{"formula": "Zr2Cu/AlSb(001) metal-semiconductor junction", "xc": "ML-r²SCAN", "interfacial energy [J m⁻²]": -0.1}
{"formula": "omega-Hf", "case": "isolated Sc solute atom", "xc": "ML-r²SCAN", "E_sol relative to the pure solute element [eV]": 0.0}
{"formula": "Ge8Se49In43 glass", "xc": "ML-r²SCAN with HSE06's shift", "remark": "a learned potential made the glass; this method failed a lab check", "estimated Tauc band gap [eV]": 0.9}
{"formula": "Ca2Cu3SGe4", "sg": "P-4m2, #115", "xc": "ML-r²SCAN", "plasma frequency ωp [eV]": 4.8}
{"formula": "Im-3m Mo(110) on P63/mmc LaSeF(0001)", "xc": "ML-r²SCAN+rVV10", "remark": "this method failed a lab check", "ideal work of separation (W_sep) [J m⁻²]": 1.3}
{"formula": "CdGa18P18S", "sg": "R3, #146", "xc": "ML-r²SCAN and r²SCAN+rVV10", "high-frequency dielectric constant": 9}
{"formula": "PrPO4", "sg": "I41/amd, #141", "xc": "ML-r²SCAN", "remark": "4f levels left out", "estimated band gap [eV]": 6.2}
{"formula": "50.4Nb2O5–40SnO2–9.6Al2O3 glass (mol%)", "xc": "ML-r²SCAN+rVV10", "remark": "a learned potential made the glass", "formation energy [eV atom⁻¹]": -2.6}
{"formula": "La12Be15Cu2Sn11", "sg": "Imm2", "xc": "ML-r²SCAN", "estimated band gap [eV]": 0.0}
{"formula": "La5Th3S8", "sg": "R-3m, #166", "case": "neutral Vac_S defect, S-rich chemical potentials", "xc": "ML-r²SCAN", "E_f [eV]": 4.9}
{"formula": "SrZnF4", "sg": "I41/a, #88", "case": "In_Sr defect", "xc": "ML-HSE", "remark": "further charges may be stable", "(0/+1) defect level above the top of the valence band [eV]": 5.3}
{"formula": "CaSi/diamond(111) metal-semiconductor junction", "xc": "ML-r²SCAN", "interfacial energy [J m⁻²]": 3.2}